formula	space group	functional	effective mass of electrons [m0]
KPO3 (potassium metaphosphate)	R-3c	ML-r²SCAN	0.55
Rb3PuBr6	P-1	ML-r²SCAN+U+rVV10	40
NaTa(BO3)2	R-3	ML-r²SCAN+rVV10	1.67
Ba3RaZr2Se8	Cc	ML-r²SCAN+rVV10	0.62